Task: estimate the ML-r2SCAN result for IrTe2 on CdZnTe2(110).
Answer: specific interfacial energy 0.69 J/m^2

Task: estimate the ML-r2SCAN result for Ce5 Ge8 Mg8 [C2/m, no. 12].
Answer: B0 60 GPa

Task: estimate the ML-HSE06 with spin–orbit coupling result for ZnS/GaAs0.375P0.625 on Ge(110) (remark: this method failed a lab check).
Answer: VBM of the first layer relative to the second layer -1.26 eV

Task: estimate the ML-HSE06 result for Ba1 Ga9 Rh1 Zn5 [C2, no. 5].
Answer: estimated bandgap energy 0.00 eV

Task: estimate the ML-r2SCAN result for a Cs4 O5 Pu1(110) slab [I4, no. 79].
Answer: ionization energy 2.33 eV

Q: What does ML-HSE06 with spin–orbit coupling give for the interface of In0.5625Ga0.4375As0.9375P0.0625 with Al0.0625Ga0.9375As0.75Sb0.25 grown on InP(001) (remark: this method failed a lab check)?
A: The VBM of the first layer relative to the second layer is -0.29 eV.

Task: estimate the ML-r2SCAN result for an Au3 Ba1 Sn4(001) slab [P4/mmm, no. 123].
Answer: E_surf 0.72 J/m^2

Q: What does ML-r2SCAN with HSE06 band edges give for Se vacancy in LiTl3Se2 [C2/m] (in the growth that favours it most) (remark: further charges may be stable)?
A: The energy of defect formation with the Fermi level at the gap centre is 0.94 eV.

Task: estimate the ML-r2SCAN+U+rVV10 result for a Fe1 N1 O6 S1 Tl1(01-18) slab [R3, no. 146].
Answer: E_surf 0.37 J/m^2

Q: What does ML-r2SCAN give for Ca2 Pd1 Ru1 Sb2 [I-42d, no. 122] (remark: without LO-TO splitting)?
A: The highest optical phonon frequency at Γ is 221 cm^-1.

Q: What does ML-r2SCAN give for an isolated Ga impurity in molybdenum [Im-3m, no. 229]?
A: The solution enthalpy referenced to the pure solute element is -0.22 eV.

Task: estimate the ML-r2SCAN+rVV10 result for Na4BaSi2Se6 [C2].
Answer: estimated bandgap energy 3.04 eV

Task: estimate the ML-r2SCAN with HSE06's shift result for amorphous As25Zr48Se27 (remark: a learned potential made the glass; this method failed a lab check).
Answer: estimated Tauc bandgap Eg 2.44 eV

Task: estimate the ML-r2SCAN result for a B14 Ca7 Rh20(133) slab [Fmmm, no. 69].
Answer: E_surf 1.97 J/m^2

Q: What does ML-r2SCAN+U give for Ba1 Co1 Ge1 O4 [P63, no. 173]?
A: The B0 is 73 GPa.

Q: What does an ML model of a dielectric-dependent hybrid with spin–orbit coupling give for CaTiO3/Sr0.5Pb0.5TiO3 on SrTiO3(001) (remark: this method failed a lab check)?
A: The CBM of the second layer relative to the first layer is -0.22 eV.